# Surrogate-model predictions for possibly hypothetical materials (not first-principles results)

An oxygen monovacancy in LiCuBO<sub>3</sub> (P2<sub>1</sub>/c, No. 14) was studied in ML-DD-RSH-CAM (remark: further charges may be stable), where its E(+/0) - E<sub>VBM</sub> equals 3.30 eV.

the cubic Cu<sub>3</sub>TaS<sub>4</sub>(110)/tetragonal Ba<sub>4</sub>As<sub>2</sub>O(001) heterojunction was studied in ML-r2SCAN+rVV10 with HSE06 band edges, where its VBO (Cu<sub>3</sub>TaS<sub>4</sub> relative to Ba<sub>4</sub>As<sub>2</sub>O) equals -1.53 eV.

Within ML-r²SCAN, a neutral phosphorus monovacancy in Ca<sub>2</sub>PO<sub>3</sub>Ta (Pnma, No. 62) (P-rich conditions) is found to have a defect formation energy of 3.66 eV.

An aluminum dopant on a silicon site in LiSi<sub>2</sub>N<sub>3</sub> (Cmc2<sub>1</sub>, No. 36) was studied in ML-r2SCAN with HSE06 band edges (remark: further charges may be stable), where its E(0/-) - E<sub>VBM</sub> equals 1.13 eV.